Formula  Space group  Functional  Abbe number
SmNO  #12  ML-r2SCAN shifted to the HSE06 gap  13.6